Tm(OH)2Cl (Pmmn, no. 59) | ML-r2SCAN+rVV10 | hole mass 1.58 m_e
Cs6Rb2Na4Ir3O12 (Pm) | ML-r2SCAN+rVV10 | hole mass 20.2 m_e